The room-temperature ML-estimated band-gap energy for Nd₂.₈Gd₁.₂Co₃O₁₀ is approximately 0.72 eV.
The room-temperature ML-estimated band-gap energy for Al4Ba4Fe3O10S3 is approximately 3.71 eV.